Values estimated by a neural network (not calculations).

compound, functional, remark, static relative permittivity ε_r
"Sn–As–Te glass (9 at.% Sn, 42 at.% As and 49 at.% Te)", ML-DFT (r2SCAN), a learned potential made the glass, 29.1
"In-B-Ba-Al-O-N glass (cation ratio In:B:Ba:Al = 77:9:8:6, N/(N+O) = 0.08)", ML-DFT (r2SCAN), a learned potential made the glass, 15.4